Learned estimates of DFT results (not calculations).

Pd6GaLa in P4_222 by ML-r2SCAN meta-GGA → Im ε_inter at ħω = 3 eV 14.0